Predictions of a model fitted to DFT for real and hypothetical materials:

compound	symmetry	case	method	lattice thermal conductivity in 100 nm grains [W/(m K)]
orthorhombic NaLiPtSe2	Cmc21	calculated at 300 K	ML-r2SCAN meta-GGA	1.70
monoclinic Sr2ZrO4	C2/m	calculated at 300 K	ML-r2SCAN meta-GGA	3.77
monoclinic Ba3AcPtRuO9	C2/m	calculated at 300 K	ML-r2SCAN meta-GGA	1.12
Sr2Zn2SbAsO	I4mm	at 300 K	ML-r2SCAN+rVV10	2.15
triclinic CdCo(SO4)2	P-1	calculated at 300 K	ML-r2SCAN+U	1.29
SrY2Si3O10	P21/m	at 300 K	ML-r2SCAN meta-GGA	2.67
tetragonal MgFeS2	I-42d	calculated at 300 K	ML-r2SCAN meta-GGA	6.4
monoclinic Ba2FeO3	C2/c	calculated at 300 K	ML-r2SCAN+U	1.66